Machine-learning estimates, not calculations

1. argutite (GeO2), (As(Ge) + Se(O)) complex: estimated DFT-HSE06 binding energy (positive if they attract) (Fermi level at the valence band's top) -1.03 eV